{"compound": "Ga7SiO12", "space_group": "R-3", "method": "ML-r²SCAN", "intraband plasma energy at the r2SCAN level [eV]": 2.89}
{"compound": "Ti3C2Cl2/ML PdS2 junction", "method": "ML-r²SCAN+rVV10", "unrelaxed work of separation W_sep [J/m²]": 0.25}
{"compound": "Sn5Se4", "space_group": "I4/m", "system": "(110) surface plane", "method": "ML-r²SCAN", "H adsorption energy (r2SCAN) [eV]": 0.46}
{"compound": "Os2RuCoTi8B12", "space_group": "P2/m", "method": "ML-GGA-PBEsol", "estimated VBM–CBM gap [eV]": 0.00}
{"compound": "amorphous Fe65Y24Ta11 (at.%)", "method": "ML-r²SCAN", "remark": "a learned potential made the glass; the modulus is about 15% above a fully relaxed glass's", "Young's modulus (Y) [GPa]": 82}
{"compound": "amorphous Mg1O0.86N0.1 on InGaAs2", "method": "ML-r²SCAN with hybrid band edges", "remark": "a learned potential made the glass; this method failed a lab check", "CBO (Mg1O0.86N0.1 relative to InGaAs2) [eV]": 1.83}
{"compound": "Nb2Ca2LiN5", "space_group": "C2/c", "method": "ML-r²SCAN", "mh* [m_0]": 1.04}
{"compound": "CoCaO2", "space_group": "Cmcm", "system": "(131) surface plane, from the bulk band edges", "method": "ML-r²SCAN+U", "ionization potential [eV]": 4.01}
{"compound": "PtLa2CaSr", "space_group": "P4/mmm", "method": "ML-r²SCAN", "ΔHf [eV/atom]": -0.48}
{"compound": "P63/mmc MoSe2(0001) on Fm-3m SrTe(100)", "method": "ML-r²SCAN+rVV10 with HSE06 band edges", "VBO (MoSe2 − SrTe) [eV]": -0.56}
{"compound": "a-PTaO5/GaN", "method": "ML-r²SCAN with hybrid band edges", "remark": "a learned potential made the glass; this method failed a lab check", "CBO (PTaO5 relative to GaN) [eV]": 2.06}
{"compound": "Ir3Tm5", "space_group": "P63/mcm", "method": "ML-r²SCAN", "plasma frequency [eV]": 2.33}
{"compound": "amorphous Si0.96Ca0.04O1.171N0.526", "method": "ML-r²SCAN+rVV10", "remark": "a learned potential made the glass", "Young's modulus (Y) [GPa]": 116}
{"compound": "Hf2Ra3O7", "space_group": "I4/mmm", "system": "(100) surface plane, from the bulk band edges", "method": "ML-r²SCAN", "ionization potential [eV]": 4.40}
{"compound": "amorphous Ge53S31Se16", "method": "ML-r²SCAN+rVV10", "remark": "a learned potential made the glass", "Young's modulus (Y) [GPa]": 36.7}
{"compound": "amorphous (SiO2)0.762(GeO2)0.18(B2O3)0.058", "method": "ML-r²SCAN with HSE06's shift", "remark": "a learned potential made the glass; this method failed a lab check", "estimated Tauc gap energy ET [eV]": 6.38}
{"compound": "As2O5", "space_group": "Pnma", "system": "(102) surface", "method": "ML-r²SCAN", "surface energy σ [J/m²]": 0.57}
{"compound": "PdTm2Ge", "space_group": "P21/m", "method": "ML-r²SCAN", "plasma frequency [eV]": 1.75}
{"compound": "TaZn2LaBa2O8", "space_group": "C2/c", "method": "ML-r²SCAN", "remark": "without LO-TO splitting", "highest optical phonon frequency at Γ [cm⁻¹]": 788}
{"compound": "In0.0625Al0.0625Ga0.875Sb/AlGaSb (Al fraction 0.9375) heterojunction, pseudomorphic on In0.875Ga0.125As(001)", "method": "ML-HSE06+SOC", "remark": "this method failed a lab check", "CBO (Al0.9375Ga0.0625Sb − In0.0625Al0.0625Ga0.875Sb) [eV]": 0.23}
{"compound": "Li3Y2MnFe3O10", "space_group": "P-4n2", "method": "ML-r²SCAN+U", "shear modulus [GPa]": 73}
{"compound": "amorphous (ZnO)0.709(WO3)0.233(In2O3)0.058", "method": "ML-r²SCAN+rVV10", "remark": "a learned potential made the glass", "ΔEf [eV/atom]": -1.83}
{"compound": "Mo2MgSrO8", "space_group": "I-4m2", "method": "ML-r²SCAN", "ε(0)": 10.1}
{"compound": "In0.625Al0.0625Ga0.3125P/SiGe (Ge fraction 0.875) heterojunction, pseudomorphic on In0.25Al0.75As(001)", "method": "ML-HSE06+SOC", "remark": "this method failed a lab check", "CBO (Si0.125Ge0.875 − In0.625Al0.0625Ga0.3125P) [eV]": -0.20}
{"compound": "Pd2Os4Th3", "space_group": "P-3m1", "system": "(01-11) surface plane", "method": "ML-r²SCAN+rVV10", "surface energy σ [J/m²]": 1.80}
{"compound": "amorphous Si0.88Zr0.12O0.255N1.163", "method": "ML-r²SCAN with HSE06's shift", "remark": "a learned potential made the glass; this method failed a lab check", "estimated Tauc gap energy ET [eV]": 3.58}
{"compound": "Co6TlSr3K5F24", "space_group": "P-1", "system": "(001) surface plane", "method": "ML-r²SCAN", "ionization potential [eV]": 4.19}
{"compound": "Ir5GaIn2", "space_group": "Pbam", "system": "neutral iridium-site vacancy (V(Ir)), Ir-rich", "method": "ML-r²SCAN", "defect formation energy [eV]": 0.33}
{"compound": "GeS2", "space_group": "P42/nmc", "method": "ML-r²SCAN+rVV10", "me* [m_0]": 0.35}
{"compound": "Fe3Ga2N5", "space_group": "Pca21", "method": "ML-r²SCAN", "remark": "without LO-TO splitting", "highest optical phonon frequency at Γ [cm⁻¹]": 710}
{"compound": "Cd0.25Mg0.75S/In0.3125Ga0.6875P on Ge0.9375Sn0.0625(110)", "method": "ML-HSE06+SOC", "remark": "this method failed a lab check", "VBO (Cd0.25Mg0.75S − In0.3125Ga0.6875P) [eV]": -1.83}
{"compound": "PtMg2Y", "space_group": "Cmcm", "system": "(001) surface plane", "method": "ML-r²SCAN", "electron work function [eV]": 3.34}